Machine-learning estimates, not calculations

formula	symmetry	case	method	remark	result
β-Ga2O3	C2/m	vacancy of Ga next to interstitial F	ML-hybrid DFT (HSE06)	-	complex binding energy (> 0 is attractive) for V_Ga^• + F_i′ -> (V_Ga-F_i)^× 1.86 eV
zinc-blende SiC	-	Ge_Si-Ni_i	estimated hybrid DFT (HSE06)	-	complex binding energy (> 0 is attractive) for Ge_Si^× + Ni_i^•• -> (Ge_Si-Ni_i)^•• -0.07 eV
rutile SnO2	P42/mnm	Ti on Sn's site next to interstitial Na	ML-predicted hybrid DFT (HSE06)	-	complex binding energy (> 0 is attractive) for Ti_Sn^× + Na_i^• -> (Ti_Sn-Na_i)^• 0.22 eV
HfSiO4	I41/amd	F on O's site next to Sc on Si's site	ML-estimated hybrid DFT (HSE06)	-	complex binding energy (> 0 is attractive) for neutral pair from neutral constituents 6.6 eV
hexagonal BN	-	Ti_B-B_i	ML-hybrid DFT (HSE06)	-	complex binding energy (> 0 is attractive) for Ti_B^× + B_i^• -> (Ti_B-B_i)^• 1.16 eV
HfZrO4	Pc	Ca on Zr's site next to La on Zr's site, an ordered alloy	estimated hybrid DFT (HSE06)	-	complex binding energy (> 0 is attractive) for Fermi level at the host's own trapped hole's level 0.65 eV
TiO2	I41/amd	V_O-mediated F_O diffusion, anatase, singly positive	ML-estimated DFT (r2SCAN)	-	migration barrier 2.23 eV
bixbyite In2O3	-	Be_In-Li_i	ML-predicted hybrid DFT (HSE06)	-	complex binding energy (> 0 is attractive) for neutral pair from neutral constituents 2.44 eV
Si	Fd-3m	V_Si-mediated Sb_Si diffusion, diamond-cubic, net charge 0	surrogate hybrid DFT (HSE06)	-	migration barrier 1.32 eV
zinc-blende InP	-	As_In-N_P	ML-estimated hybrid DFT (HSE06)	-	complex binding energy (> 0 is attractive) for EF at the CBM 0.62 eV
theta-Al2O3	C2/m	Ag_Al-H_i	ML-predicted hybrid DFT (HSE06)	shallow levels aren't counted	(+/0) thermodynamic transition level above the valence band edge 0.71 eV
α-quartz GeO2	P3121	Ti on Ge's site next to interstitial Li	estimated hybrid DFT (HSE06)	-	complex binding energy (> 0 is attractive) for Ti_Ge^× + Li_i^• -> (Ti_Ge-Li_i)^• 0.09 eV
wurtzite GaN	-	Ti_Ga-H_i	ML-estimated hybrid DFT (HSE06)	-	complex binding energy (> 0 is attractive) for EF at the VBM -0.26 eV
A-La2O3	-	B_La-Ba_La	ML-estimated hybrid DFT (HSE06)	-	complex binding energy (> 0 is attractive) for EF at the CBM -0.05 eV
cuprite (Cu2O)	-	Cu_O-Ta_Cu	ML-hybrid DFT (HSE06)	shallow levels aren't counted	(2+/+) thermodynamic transition level above the valence band edge 0.29 eV
CdTe	F-43m	Mn migration by the interstitial mechanism, zinc-blende, charge +1	ML-estimated DFT (r2SCAN)	-	migration barrier 0.45 eV